# Machine-learning estimates for known or invented materials

According to ML-r2SCAN+rVV10 with HSE06 band edges, the Sc(0001)–1L-α-In₂Se₃ (octahedral In down) interface (remark: this method failed a lab check) has an electron Schottky barrier of 0.1 eV.